Te2SeO3 (space group Pa-3) by ML-r2SCAN+rVV10 => transverse sound speed 1.64 km/s
YGaFe3Co (space group P4/mmm) by ML-r²SCAN => Young's modulus 146 GPa
V16Cr8W3 (space group C222_1) by ML-r²SCAN => resistivity times mean free path 10.8 ×10⁻¹⁶ Ω m²
trigonal ZrTe2 (0001)/tetragonal PrSF (001) interface by ML-r2SCAN+rVV10 => shortest distance across 3.65 Å
Mg2ZnO3 (space group P-3m1), Al on Mg's site by ML-DD-RSH-CAM (remark: further charges may be stable) => transition level below conduction band (+1/0) 0.31 eV
SrAu4Ge3 (space group P3) by ML-r²SCAN => interband ε2 (0.5 eV) 63
Rb2ScPd4O10F (space group I4/m) by ML-r2SCAN shifted to the HSE06 gap => birefringence at long wavelengths 0.185
CdSI2 (space group R3m) by ML-r²SCAN => volume 34.6 Å³/atom
Cs4Rb2Zn2O5 (space group C2/m) by ML-r²SCAN => hydrostatic bulk modulus 29 GPa
Cs2GePb (space group I-4c2) by ML-r²SCAN => largest longitudinal g 78 mV m/N
BeBiN3O3F4 (space group P-1) by ML-HSE06 => predicted least direct gap 4.22 eV
Mg3RuO5 (space group P2_12_12_1) by ML-r²SCAN => largest atomic moment 1.07 μB